Machine-learning estimates for materials that may not exist (not simulated directly):

Compound	Space group	Functional	Square root of the mean-square Fermi velocity [×10⁵ m/s]
Ti2MnRu	Fm-3m	ML-r2SCAN	4.60
Y7Th2Ge4N13	I4/mmm	ML-r2SCAN	7.13